Zr<sub>5</sub>Ga<sub>2</sub> (space group Ibam, orthorhombic) by ML-r²SCAN -> width of the hyperbolic frequency range 0.000 eV
Ti<sub>2</sub>RuCu<sub>3</sub> (space group R-3m, rhombohedral) by ML-r²SCAN -> width of the hyperbolic frequency range 0.000 eV
Ca<sub>3</sub>Rh<sub>4</sub>Sn<sub>2</sub> (space group C2/m, monoclinic) by ML-r²SCAN -> width of the hyperbolic frequency range 0.000 eV
Ba<sub>2</sub>Ca<sub>2</sub>Bi<sub>2</sub>F (space group C2, monoclinic) by ML-r²SCAN+rVV10 -> width of the hyperbolic frequency range 0.000 eV
Pd<sub>5</sub>Ag<sub>2</sub>Al (space group Pbam, orthorhombic) by ML-r²SCAN -> width of the hyperbolic frequency range 0.000 eV
La<sub>3</sub>Mg<sub>2</sub>Ag<sub>7</sub> (space group Pnma, orthorhombic) by ML-r²SCAN -> width of the hyperbolic frequency range 0.000 eV
TaPd<sub>8</sub>Ga<sub>2</sub> (space group Pc, monoclinic) by ML-r²SCAN -> width of the hyperbolic frequency range 0.000 eV
Ba<sub>13</sub>Yb<sub>4</sub>Ag<sub>13</sub>Pd<sub>6</sub>Pt<sub>6</sub> (space group P-3, trigonal) by ML-r²SCAN -> width of the hyperbolic frequency range 0.000 eV